{"formula": "V3Pt/diamond (111) interface", "xc": "ML-r2SCAN", "areal energy density of the interface [J/m2]": 3.30}
{"formula": "Ti3Au/GaN (0001) interface", "xc": "ML-r2SCAN", "areal energy density of the interface [J/m2]": -0.65}
{"formula": "Mg2Er/6H-SiC (000-1) interface", "xc": "ML-r2SCAN", "areal energy density of the interface [J/m2]": 0.97}
{"formula": "Er on InAlAs2(001)", "xc": "ML-r2SCAN", "areal energy density of the interface [J/m2]": -2.90}